Surrogate-model predictions

hexagonal Ti(0001)/orthorhombic Ba2PdF6(111) junction
functional: surrogate r2SCAN+rVV10
remark: this method failed a lab check: work of separation
work of interfacial separation: 0.99 J/m2

orthorhombic FeAl3Si2(001)/defect chalcopyrite ZnIn2Te4(100) junction
functional: surrogate r2SCAN+rVV10
remark: this method failed a lab check: work of separation
work of interfacial separation: 1.22 J/m2

hexagonal Pd2Ge(10-10)/hexagonal TiSe(10-10) junction
functional: surrogate r2SCAN+rVV10
work of interfacial separation: 1.97 J/m2

orthorhombic Cr3C2(001)/rhombohedral YOF(0001) junction
functional: surrogate r2SCAN+rVV10
remark: this method failed a lab check: work of separation
work of interfacial separation: 0.68 J/m2